Learned estimates of DFT results

| formula | symmetry | method | modulus of elasticity in shear [GPa] |
|---|---|---|---|
| Pd2Pt3 | I4/mmm | ML-r²SCAN | 61 |
| CsY₂DyO₆ | Ccc2 | ML-r²SCAN | 43.1 |
| Mn₂RbSe₂S₂ | Cmce | ML-r2SCAN+rVV10 | 13.1 |
| K2Sr5Ca2Sn2Te6S4 | C2/c | ML-r2SCAN+rVV10 | 23.8 |
| Rh5IrSe3 | I-4m2 | ML-r²SCAN | 67 |
| Fe₅MgO₇ | Amm2 | ML-r2SCAN+U | 66 |
| Ir₂K₆Se₉ | Pmmn | ML-r²SCAN | 8.5 |
| Dy₄ThGeBi₃Te₂ | P2 | ML-r2SCAN+rVV10 | 38.2 |
| Pd7Pt2 | P-31m | ML-r²SCAN | 59 |
| Hf₂GeN₄ | R3̄ | ML-r²SCAN | 61 |
| InIr₂Er | Fm3̄m | ML-r2SCAN+rVV10 | 75 |
| BiRb₂PF₈ | P2₁ | ML-r²SCAN | 7.8 |
| Sr2GaSbS5 | P1 | ML-r2SCAN+rVV10 | 21.4 |
| Ca4SbAsS | I4mm | ML-r2SCAN+rVV10 | 30.1 |
| Al₂Cu₄Pt₃ | I4/mmm | ML-r²SCAN | 63 |
| MnSiCuZn | Pnma | ML-r²SCAN | 56 |
| C14H18BrNOS | P21 | ML-r2SCAN+rVV10 | 4.70 |
| Pt₂SnZrMg | R3m | ML-r²SCAN | 55 |
| Ti₄Co₂Ge₃B₄Ir₃ | P6̄2m | ML-GGA-PBEsol | 122 |
| ScHgTe | P4/nmm | ML-r²SCAN | 18.4 |
| In₂SbP₃Pb₂ | P2₁ | ML-r2SCAN+rVV10 | 22.9 |
| Al₂Ni₂Mg | P4/mbm | ML-GGA-PBEsol | 64 |
| Ti₅V₂ | R3̄m | ML-LDA | 36.3 |
| La₆Ca₂SbS₇ | R3̄m | ML-r²SCAN | 41.0 |